Estimates, from a fitted model

For each compound: ML-estimated bulk modulus [GPa]; ML-estimated thermal conductivity λ [W/(m K)]; ML-estimated melting temperature T_m [K]
SrAs2 41.6 1.23 1307
Ce0.6Ba0.4GaCu2 65 11.5 1192
SbCO3 26.2 2.22 704
potassium lithium beryllium fluoride K2LiBe2F7 31.8 1.79 820
Y0.8La0.2Mn4Al8 intermetallic 104 10.0 1532
LaSb12Rh4 96 3.12 1358
iron silver arsenide FeAgAs 94 4.34 1074
Co0.32Pd0.68 intermetallic 182 82 1581
nickel gallium selenide Ni0.4Ga0.6Se4 24.4 1.49 728
Sr3Al2Ge6O18 105 2.06 1621
Cu5Ag8 intermetallic 118 323 1184
CrSiS3 40.4 2.78 1261
zirconium zinc nitride Zr3Zn3N 147 4.61 1721
TeAsRu 121 9.2 1484
R3m Cr4Ga17Si 90 2.06 902
platinum monohydride 215 45.2 1032